Estimates, from a fitted model

The ML-estimated Debye temperature θ_D of hexagonal LaCu9Bi2 (P6_3/mmc) is on the order of 250 K.